Surrogate-model predictions

1. cubic Y2O3 (Ia-3), Ba_Y substitutional defect as a nearest neighbour of N on the O sublattice: ML-estimated HSE06 binding energy (attraction positive) for Ba_Y(0) + N_O(+4) → Ba_Y–N_O(+4) 1.3 eV